Estimated by a model fitted to DFT

estimated r2SCAN+rVV10 run on Sn (101) (I41/amd)/InTe (100) (Fm-3m) junction finished: work of separation = 0.8 J m-2
estimated r2SCAN+rVV10 run on ZrTe (10-10) (P-6m2)/Sr2Sn (001) (Pnma) junction (remark: this method failed a lab check: work of separation) finished: work of separation = 0.8 J m-2
estimated r2SCAN+rVV10 run on BaZnF4 (010) (Cmc21)/Pb3O4 (100) (Pbam) junction finished: work of separation = 0.5 J m-2
estimated r2SCAN+rVV10 run on Ta2Ni (110) (I4/mcm)/CaO (100) (Fm-3m) junction (remark: this method failed a lab check: work of separation) finished: work of separation = 1.5 J m-2
estimated r2SCAN+rVV10 run on HgIn (01-12) (R-3m)/SrSb2O6 (11-20) (P-31m) junction (remark: this method failed a lab check: work of separation) finished: work of separation = 1.2 J m-2
estimated r2SCAN+rVV10 run on NbSb2 (001) (C2/m)/W5Si3 (100) (I4/mcm) junction finished: work of separation = 2.4 J m-2
estimated r2SCAN+rVV10 run on Fm-3m Al(100) on R-3m NaYS2(0001) (remark: this method failed a lab check: work of separation) finished: work of separation = 0.3 J m-2
estimated r2SCAN+rVV10 run on P-3m1 HfS2(0001) on P21/m ZrS3(001) finished: work of separation = 0.3 J m-2
estimated r2SCAN+rVV10 run on Ir3Si (001) (I4/mcm)/Y2BiO2 (101) (I4/mmm) junction finished: work of separation = 2.3 J m-2
estimated r2SCAN+rVV10 run on ZrH2 (101) (I4/mmm)/ZrO2 (110) (Fm-3m) junction (remark: this method failed a lab check: work of separation) finished: work of separation = 1.5 J m-2
estimated r2SCAN+rVV10 run on ThRh3 (100) (Pm-3m)/PtP2 (100) (Pa-3) junction (remark: this method failed a lab check: work of separation) finished: work of separation = 4.3 J m-2
estimated r2SCAN+rVV10 run on Sr (001)/B-terminated TaB2 (0001) (aluminium diboride structure) (remark: this method has passed no lab check, and failed one on pairs that react) finished: work of separation = 2.4 J m-2
estimated r2SCAN+rVV10 run on Sc (0001)/TaN-terminated TaN (11−21) (ε-TaN structure) (remark: this method has passed no lab check, and failed one on pairs that react) finished: work of separation = 3.8 J m-2
estimated r2SCAN+rVV10 run on Pa-3 MgTe2(100) on I4/mmm Ba4As2O(001) finished: work of separation = 1.5 J m-2
estimated r2SCAN+rVV10 run on Ag (110) (Fm-3m)/GeTe (110) (Fm-3m) junction (remark: this method failed a lab check: work of separation) finished: work of separation = 1.2 J m-2
estimated r2SCAN+rVV10 run on TmIn3 (110) (Pm-3m)/Co (100) (Fm-3m) junction finished: work of separation = 2.6 J m-2